crystal & symmetry & system & method & result \\
\hline
Ca3Al2Ge3O12 & I41/acd & Ca and Al on each other's sites, charge: 0 & ML-DFT (r2SCAN) & energy to exchange two nearby atoms 3.38 eV \\
NaPtS & C2/m & - & ML-r²SCAN+rVV10 & estimated band gap 0.00 eV \\